## cubic CdSe(100) grown on cubic ScAuSn(110)
ML-r2SCAN+rVV10 with HSE06 band edges results
valence-band edge of the film above that of the substrate: -1.55 eV